Crystal  Space group  Case  Functional  E$_f$ [eV]
cubic La$_6$Au$_{23}$P  Fm$\bar{3}$m  neutral La vacancy, La-rich regime  ML-r²SCAN  4.25
rhombohedral Bi$_3$InS$_6$  R3m  neutral S vacancy, S-rich regime  ML-r²SCAN+rVV10  1.74
cubic K$_4$(SO$_4$)Se  P2$_1$3  neutral Se vacancy, Se-rich regime  ML-r²SCAN  2.67
MgBe3Se4  P-43m  neutral Be vacancy, Be-rich  ML-r²SCAN+rVV10  3.84
tetragonal Mg$_4$HgTe$_5$  I$\bar{4}$  neutral Te vacancy, Te-rich regime  ML-r²SCAN+rVV10  2.57
KWO3  Im-3  neutral O vacancy, O-rich  ML-r²SCAN  6.24
Ag2MgSiTe4  I-4  neutral vacant silver site (Va_Ag), at the Ag-rich extreme  ML-r²SCAN+rVV10  0.47
hexagonal CaCuSnS$_2$  P6$_3$/mcm  neutral Ca vacancy, Ca-rich regime  ML-r²SCAN  4.66
cubic Ac$_4$AsP$_3$  Pm$\bar{3}$m  neutral As vacancy, As-rich regime  ML-r²SCAN+rVV10  3.29
tetragonal AgScS$_2$  I$\bar{4}$2d  neutral S vacancy, S-rich regime  ML-r²SCAN  3.29
monoclinic Sr$_4$AgAu$_2$  Cm  neutral Ag vacancy, Ag-rich regime  ML-r²SCAN  0.53
orthorhombic Pd$_3$P  Pmmn  neutral Pd vacancy, Pd-rich regime  ML-r²SCAN  0.79
rhombohedral Zr$_6$O$_2$N$_5$  R$\bar{3}$m  neutral O vacancy, O-rich regime  ML-r²SCAN  5.17
cubic Be$_2$GaTaO$_6$  Fm$\bar{3}$m  neutral Ta vacancy, Ta-rich regime  ML-r²SCAN  16.25
tetragonal LaPdGeO  P4/nmm  neutral Pd vacancy, Pd-rich regime  ML-r²SCAN  1.42
rhombohedral B$_3$CrO$_6$  R3  neutral O vacancy, O-rich regime  ML-r²SCAN  6.04
LiSr6Y2O9  P-31m  neutral O vacancy, O-rich  ML-r²SCAN  6.74
tetragonal Ta$_4$N  P$\bar{4}$2$_1$m  neutral N vacancy, N-rich regime  ML-r²SCAN  3.47
tetragonal Hf$_4$TaN$_5$  I4/m  neutral N vacancy, N-rich regime  ML-r²SCAN  2.51
C16H12N6O2  P21/c  neutral O vacancy, O-rich  ML-r²SCAN+rVV10  2.97
monoclinic NaSr$_7$Ti$_4$V$_4$N$_{16}$  Cm  neutral N vacancy, N-rich regime  ML-r²SCAN  2.70
orthorhombic V$_{12}$Ge$_3$Sb  Pmmm  neutral Sb vacancy, Sb-rich regime  ML-r²SCAN+rVV10  4.14
hexagonal Nb$_{14}$Co$_3$Ge$_3$  P6$_3$/mmc  neutral Ge vacancy, Ge-rich regime  ML-r²SCAN  3.66
Y4Hf5N10  Cm  neutral Y vacancy, Y-rich  ML-r²SCAN  3.72
tetragonal Ga$_2$GeSe  I$\bar{4}$2d  neutral Se vacancy, Se-rich regime  ML-r²SCAN  3.53
monoclinic BaWO$_2$F$_4$  P2$_1$/c  neutral Ba vacancy, Ba-rich regime  ML-r²SCAN  13.44
cubic Ba$_3$N$_2$ (tribarium dinitride)  Ia$\bar{3}$  neutral Ba vacancy, Ba-rich regime  ML-r²SCAN  2.60
Li2Y3Sc2Cu3Hg10S20  P-4m2  neutral Cu vacancy, Cu-rich  ML-r²SCAN  0.85
orthorhombic KNaCuP  Pmmn  neutral Cu vacancy, Cu-rich regime  ML-r²SCAN  1.09
Ca3Al14O24  Cm  neutral O vacancy, O-rich  ML-r²SCAN  6.48
Ag2PtMoTe6  P21/m  neutral Mo vacancy, Mo-rich  ML-r²SCAN  1.82
triclinic U$_3$N$_5$  P$\bar{1}$  neutral U vacancy, U-rich regime  ML-r²SCAN  6.56